Surrogate-model predictions

Q: What does ML-estimated HSE06 give for the Ca_Al-F_O pair in α-Al2O3 in R-3c (remark: shallow levels aren't counted)?
A: The +2/+1 level, VBM-referenced is 0.27 eV.

Q: What does ML-predicted HSE06 hybrid DFT give for Be incorporated on the Si sublattice paired with vanadium incorporated on the Si sublattice in 4H-SiC?
A: The pair binding energy (Be(Si)²⁻ + vanadium(Si)¹⁻ -> (Be(Si)-vanadium(Si))³⁻, > 0 is attractive) is -0.84 eV.

Q: What does estimated HSE06 give for the V_O-Li_i complex in monoclinic HfO2 in P21/c?
A: The binding energy for all-neutral constituents is 1.35 eV.

Task: estimate the surrogate DFT-HSE06 result for F on O's site next to interstitial vanadium (V, which isn't a vacancy) in Cu2O in Pn-3m (remark: shallow levels aren't counted).
Answer: (0/+) charge transition level above the VBM 1.58 eV